| formula | theory | unrelaxed work of separation [J/m²] |
|---|---|---|
| W(100) contact to single-layer α-In₂Se₃ (tetrahedral In down) | ML-r2SCAN+rVV10 | 5.56 |